Within ML-r2SCAN+rVV10, amorphous Si74Al17B6La3 oxide (remark: a learned potential made the glass) is found to have a formation energy of -3.00 eV/atom. non-crystalline Ge15Si27Ga14Te39Se5 was studied in ML-r2SCAN+D3 (remark: a learned potential made the glass), where its estimated gap without tail states equals 1.29 eV. Within ML-HSE06 hybrid DFT, F on O's site in Sr2Bi2O5 [P21/m] (remark: further charges may be stable) is found to have a transition level above valence band (0/-1) of 2.91 eV. a film of YGa2 on GaSb(110) was studied in ML-r2SCAN meta-GGA, where its interface energy equals 0.53 J/m². Within ML-r2SCAN meta-GGA, barium hexafluoroplatinate [R-3] is found to have an energy of formation of -2.66 eV/atom. a-Al2O3 with a Sr3Al overlayer was studied in ML-r2SCAN meta-GGA (remark: a learned potential made the glass; this method failed a lab check), where its effective work function equals 3.24 eV. Within ML-r2SCAN meta-GGA, Sr3Zr4NiTe6Se6 [C2] is found to have a shear modulus of 16.9 GPa. Within ML-r2SCAN meta-GGA, Dy1 Li2 Si1 [Cm] is found to have a shear modulus of 34.4 GPa.